Machine-learning estimates, not calculations

crystal, space group, system, functional, result
ZnSe, -, "interstitial Au carrying total charge +1, zinc-blende", ML-estimated r2SCAN, long-range migration barrier 0.45 eV
ZrO2, -, "B_int^-1, tetragonal", surrogate r2SCAN, migration barrier 1.59 eV
3C-SiC, -, Li_C + V_C complex carrying total charge +1, estimated r2SCAN, diffusion barrier 3.81 eV
Ga2O3, C2/m, "mobile interstitial Pd carrying total charge +2, β-phase", estimated r2SCAN, migration barrier 0.84 eV
wurtzite BeO, -, "As interstitial, q = -1", surrogate HSE06, migration enthalpy 1.21 eV
LiTaO3, -, "As_int^+5, rhombohedral", surrogate HSE06, hopping barrier for long-range diffusion 3.14 eV
WSe2, -, "Au on interstitial sites in charge state +1, bulk 2H", estimated HSE06, kinetic barrier to long-range diffusion 0.83 eV
AlN, P63mc, "interstitially diffusing Be, q = 0, wurtzite", ML-predicted r2SCAN, migration barrier 1.11 eV
ZnTe, -, "P atom at an interstitial site [-1], zinc-blende", ML-r2SCAN, migration barrier 0.67 eV
GaN, -, "interstitial Mo, q = +1, wurtzite", estimated r2SCAN, migration enthalpy 1.44 eV
WS2, P63/mmc, "Ge migration by the interstitial mechanism, bulk 2H, charge +1", ML-HSE06, long-range migration barrier 0.96 eV
InGaAs2, P-4m2, "+3 state of interstitial W, ordered zinc-blende", surrogate r2SCAN, migration barrier 1.3 eV
SiGe, F-43m, "Ni_int(0), ordered zinc-blende", ML-r2SCAN, energy barrier for diffusion (excluding formation) 0.51 eV
monoclinic HfO2, -, +1 state of mobile interstitial Ni, estimated r2SCAN, activation energy for migration 2.6 eV
zinc-blende GaP, -, interstitial Hf atoms in the +4 charge state, estimated r2SCAN, diffusion barrier 1.97 eV
Rh, -, "Ag(Rh) diffusing via V(Rh), fcc", estimated r2SCAN, migration barrier 1.86 eV
YOF, R-3m, "Sn migration by the interstitial mechanism, rhombohedral, charge 0", estimated r2SCAN, migration barrier 1.49 eV
LaAlO3, R-3c, "Ga migration by the interstitial mechanism, rhombohedral, charge +1", ML-predicted HSE06, migration barrier 1.02 eV
Ti, -, "vacancy-assisted B on Ti sites (with V_Ti), hcp", ML-r2SCAN, migration enthalpy 1.14 eV
Si, Fd-3m, "diffusing Au interstitials carrying total charge 0, diamond-cubic", ML-r2SCAN, long-range migration barrier 0.31 eV
SnO2, -, "mobile interstitial Fe carrying total charge +2, rutile", estimated r2SCAN, long-range migration barrier 0.58 eV
TiC, -, "Fe_Ti-V_Ti pair, rock-salt", ML-estimated r2SCAN, migration enthalpy 5.1 eV
GaAs, -, "W_int, q = 0, zinc-blende", surrogate HSE06, migration barrier 1.3 eV
InP, F-43m, "I migration by the vacancy mechanism, zinc-blende, on P's site, paired with a vacancy of P, charge +3", ML-estimated r2SCAN, migration barrier 2.44 eV